# Properties predicted by machine learning (not simulated directly)

## germanium-silicon-tellurium-sulfur glass (15 at.% Ge, 9 at.% Si, 44 at.% Te and 32 at.% S)
ML-r2SCAN+rVV10 results
remark: a learned potential made the glass
tensile modulus: 17.1 GPa